## SiSe2 (Pbam), (100) face
ML-DFT-r2SCAN results
VBM depth below vacuum: 6.00 eV

## Sr4Be4Ge19 (I-43m), (211) face
ML-DFT-r2SCAN results
VBM depth below vacuum: 4.11 eV